Rough figures, taken from calculations and perturbed at random.

In the case of Cl on O's site next to Mg on Ga's site in β-Ga2O3 (C2/m), the pair binding energy (E$_F$ at the CBM, > 0 is attractive) from approximate HSE06 is about 1.21 eV.
With exchange and correlation described by approximate HSE06, the (3+/2+) thermodynamic transition level above the valence band edge for the Sn$_{\mathrm{Si}}$-C$_{\mathrm{O}}$ complex in alpha-quartz SiO$_2$ (remark: C_O–Sn_Si(+3) may not be converged; C_O–Sn_Si(+2) may not be converged; the host may rearrange around C_O–Sn_Si(+2)) is -0.53 eV.
For the Mg$_{\mathrm{Al}}$-Hf$_{\mathrm{Al}}$ complex in rhombohedral LaAlO$_3$ (R$\bar{3}$c), the (1+/0) thermodynamic transition level above the valence band edge at the approximate PBE0 level of theory is 0.69 eV.
[approximate r²SCAN] The E(impurity at interface) − E(impurity in bulk Ge) for an interfacial Sn_Ge or Sn_Si defect in the Ge/Si(001) heterostructure (1.69×10¹⁴ per cm²) is -0.05 eV.
Within the approximate HSE06 approximation, the E(impurity at interface) − E(impurity in bulk Si) for Ga in place of Ge or Si at the interface of Si on Si0.75Ge0.25(001) (1.66×10¹⁴ per cm²) (remark: the alloy is an ordered stand-in) takes the value -0.2 eV.
[approximate HSE06] The metastable (3+/2+) thermodynamic transition level above the valence band edge for the V$_{\mathrm{O}}$-C$_{\mathrm{Al}}$ complex in alpha-Al$_2$O$_3$ (remark: C_Al–v_O(+3) may not be converged; C_Al–v_O can rearrange into a lower defect) is 4.0 eV.
With exchange and correlation described by approximate r²SCAN, the pair binding energy ((Mg$_{\mathrm{Al}}$–N$_{\mathrm{O}}$)[3+] from Mg$_{\mathrm{Al}}$[1-] + N$_{\mathrm{O}}$[4+], > 0 is attractive) for Mg on Al's site next to N on O's site in rhombohedral LaAlO3 (R-3c) is 1.23 eV.
The approximate r²SCAN result for the work of adhesion W$_{ad}$ for rigid separation of Al3Ca on amorphous HfO2 (remark: a learned potential made the glass) is 1.94 J/m².
With the approximate HSE06 functional, the metastable (2+/1+) thermodynamic transition level below the conduction band edge for a V$_{\mathrm{O}}$ center in monoclinic Ga$_2$O$_3$ works out to 0.68 eV.
When ZrSSe on PtSeS (remark: this method failed a lab check: barrier for holes) is treated with approximate r2SCAN+rVV10 with HSE06 band edges, the VBO (bottom layer relative to the top layer) is -0.80 eV.
Result for the H$_{\mathrm{i}}$-La$_{\mathrm{Zr}}$ complex in zircon (ZrSiO$_4$), approximate HSE06 level, (0/2-) thermodynamic transition level below the conduction band edge: about 1.13 eV.
Our approximate r²SCAN estimate of the segregation energy from bulk GaN for Sn replacing Al or Ga at the interface of Al$_{0.25}$Ga$_{0.75}$N grown on GaN(0001) (0.95×10¹⁴ per cm²) is 0.0 eV.
For the V$_{\mathrm{Si}}$-V$_{\mathrm{C}}$ complex in 4H-SiC, the (2-/3-) thermodynamic transition level above the valence band edge at the approximate HSE06 level of theory is about 2.9 eV.
